Calculated results with some random noise added

* diamond cubic Si (Fd-3m), C_Si-S_Si pair: approximate HSE06 binding energy (positive if they attract) (between neutral defects) 1.39 eV
* β-Ga2O3 (C2/m), Sn in place of one Ga atom beside substitutional F on the O sublattice: approximate HSE06 pair binding energy at total charge 0 -0.16 eV
* crystalline InGaZnO4, with Ga and Zn ordered in rows, nearest-neighbor pair of zinc at a gallium site and tungsten at an indium site: approximate HSE06 equilibrium binding energy at the conduction band's bottom 0.42 eV
* 4H-SiC, F_C-Ge_Si complex: approximate HSE06 neutral-state association energy 0.39 eV
* m-HfO2, La on the Hf sublattice and one Li atom in an interstitial position side by side: approximate HSE06 binding energy (positive if they attract) (between neutral defects) 5.01 eV
* monoclinic ZrO2, complex of Y substituting for Zr and the N_O substitutional defect at nearest-neighbour separation: approximate HSE06 Fermi-level-dependent binding energy at the conduction band's bottom -0.17 eV
* Hf0.5Zr0.5O2 in hafnia's polar orthorhombic form, with Hf and Zr in alternate (001) planes, Zr monovacancy immediately neighbouring Si occupying one Hf site: approximate HSE06 (remark: Si_Hf–v_Zr(0) can rearrange into a lower defect; the host may rearrange around Si_Hf–v_Zr(0); Si_Hf–v_Zr can rearrange into a lower defect; v_Zr(0) can rearrange into a lower defect; the host may rearrange around v_Zr(0); v_Zr can rearrange into a lower defect) pair binding energy at total charge 0 0.98 eV
* wurtzite GaN (P63mc), nearest-neighbor pair of Fe at a Ga site and substitutional B on the Ga sublattice: approximate HSE06 neutral binding energy 0.31 eV